Estimates, from a fitted model

Columns: ML-estimated modulus of compression [GPa]; ML-estimated volume per atom [Å³]; ML-estimated thermal conductivity κ [W/(m K)]; ML-estimated Debye temperature [K]; ML-estimated indentation hardness [GPa]
P2S5 | 10.4 25.2 3.58 210 0.9
YP2 | 82 20.0 3.45 410 7.5
Nd1.86Ir2Bi0.14O7 | 189 12.64 3.04 390 11
CsAg3Te2 | 28.0 29.7 0.236 130 0.57
CrTmCeSb4 | 72 25.3 3.99 210 3.2
AgTlDy | 76 23.1 14.6 200 2.3
SiPd2S6 | 25.3 21.1 12.2 220 2.8
Ni7C3 | 215 9.45 22.5 430 7.5